Estimates for ideal, clean interfaces

Q: What does surrogate r2SCAN+rVV10 give for Pnnm OsSb2(010) on Cmcm TlI(010)?
A: The work of separation is 0.34 J/m².